Estimates, from a fitted model

Columns: ML-estimated Debye temperature [K]; ML-estimated heat conductivity [W/(m K)]; ML-estimated bulk modulus [GPa]
MgNi2As2: 299 24 100
Sr7Ti2Al2Ni2S16: 312 0.8 54
K3GdV2O8: 328 2.0 50
ZrHfTaN3: 505 23 280
Mo5GaGe2: 470 14 230
Li0.05Ag0.95BiTe2: 155 0.52 45
Rb2Cr3I4O20: 231 1.2 26
BiSbS3: 197 0.79 34